# Approximate values from a learned model (not simulated directly)

[ML-r2SCAN+rVV10] Sn(110) on an InTaO4(11-1) substrate: interface dipole = -0.09 eV